Rough figures, taken from calculations and perturbed at random

monoclinic HfO2 (space group P21/c), Ba on Hf's site next to Y on Hf's site by approximate HSE06 (remark: the host may rearrange around Ba_Hf–Y_Hf(+2); Ba_Hf–Y_Hf(0) has rearranged away from the named sites; the host may rearrange around Ba_Hf–Y_Hf(0)) → +2/0 level relative to the VBM 0.29 eV
theta-Al2O3, substitutional Mg on the Al site paired with the F_O substitutional defect at nearest-neighbour distance by approximate HSE06 → ε(+1/0) measured down from the conduction band edge 6.74 eV